Estimates from a network trained on simulations for possibly hypothetical materials (not calculations).

Formula	Method	Remark	ρ [g/cm3]
amorphous HfO2–Nb2O5 (92.5 mol% HfO2, 7.5 mol% Nb2O5)	ML-r2SCAN+rVV10	a learned potential made the glass	8.8
amorphous Hf0.8Al0.2O0.89N0.67	ML-r2SCAN+rVV10	a learned potential made the glass	9.0
amorphous Ge40Sb29Te21Se10 (at.%)	ML-r2SCAN+rVV10	a learned potential made the glass	5.6
amorphous SiO2-TiO2 (molar ratio 78:22)	ML-r2SCAN+rVV10	a learned potential made the glass	2.4
amorphous B2O3–HfO2 (41.8 mol% B2O3, 58.2 mol% HfO2)	ML-r2SCAN+rVV10	a learned potential made the glass	5.5
amorphous SiO2–MgO (87 mol% SiO2, 13 mol% MgO)	ML-r2SCAN+rVV10	a learned potential made the glass	2.3
amorphous SnO2–Y2O3–HfO2–In2O3 (63.5 mol% SnO2, 15.9 mol% Y2O3, 18.8 mol% HfO2, 1.8 mol% In2O3)	ML-r2SCAN+rVV10	a learned potential made the glass	6.7
amorphous Zn59Ge31Sb10 oxide	ML-r2SCAN+rVV10	a learned potential made the glass	5.3